Q: What does ML-DFT (r2SCAN) give for the (110) surface of cubic niobium boride (NbB₁₂) in Fm3̄m, No. 225?
A: The surface energy γ is 2.47 J/m².

Q: What does ML-DFT (r2SCAN) give for a (211)-oriented tetragonal intermetallic RhPd₄Cu₅ surface in P4/mmm, No. 123?
A: The surface energy γ is 1.77 J/m².

Q: What does ML-DFT (r2SCAN) give for a (0001)-oriented trigonal intermetallic CoCu₈ surface in P3̄m1, No. 164?
A: The surface energy γ is 1.55 J/m².

Q: What does ML-r²SCAN+rVV10 give for a (110)-oriented cubic In₂Sb₂Se₃S₃ surface in Im3̄, No. 204?
A: The surface energy γ is 0.41 J/m².

Q: What does ML-DFT (r2SCAN) give for the (151) surface of MnAs2 in Fdd2?
A: The surface energy γ is 0.62 J/m².

Q: What does ML-r²SCAN+rVV10 give for a (001)-oriented monoclinic NbOI₂Cl surface in C2/m, No. 12?
A: The surface energy γ is 0.12 J/m².

Task: estimate the ML-DFT (r2SCAN) result for the (112) surface of Ba3SnTe5 in I4/mcm.
Answer: surface energy γ 0.33 J/m²

Q: What does ML-DFT (r2SCAN) give for the (110) surface of Ti2NbGa in Cmcm?
A: The surface energy γ is 2.03 J/m².